Estimated by a model fitted to DFT

Fm-3m Ag(110) on Fm-3m GeTe(111) by ML-estimated r2SCAN+rVV10 (remark: this method failed a lab check: work of separation) -> work per unit area to separate the interface into two free surfaces 1.06 J/m2
fluorite-type DyH2 (110)/CrB-type TaB (001) by ML-estimated r2SCAN+rVV10 -> work per unit area to separate the interface into two free surfaces 2.62 J/m2
orthorhombic ZrGe2 (010)/cubic CdS (110) by ML-estimated r2SCAN+rVV10 (remark: this method failed a lab check: work of separation) -> work per unit area to separate the interface into two free surfaces 1.25 J/m2
oP10-CrB4 (100)/NaCl-type InTe (110) by ML-estimated r2SCAN+rVV10 -> work per unit area to separate the interface into two free surfaces 2.31 J/m2
hexagonal MgTe (11-20)/trigonal Ge2As2Te5 (0001) by ML-estimated r2SCAN+rVV10 -> work per unit area to separate the interface into two free surfaces 0.26 J/m2
Ta-terminated TaN (10−12) (tungsten carbide type) with a Sr (001) overlayer by ML-estimated r2SCAN+rVV10 (remark: this method has passed no lab check, and failed one on pairs that react) -> reversible work per unit area to separate the interface into two free surfaces 1.7 J/m2
mullite-type Bi2Al4O9 (100)/cubic K2SiF6 (110) by ML-estimated r2SCAN+rVV10 -> work per unit area to separate the interface into two free surfaces 0.4 J/m2
hexagonal YB2 (11-20)/trigonal BaMg2Sb2 (10-11) by ML-estimated r2SCAN+rVV10 (remark: this method failed a lab check: work of separation) -> work per unit area to separate the interface into two free surfaces 1.39 J/m2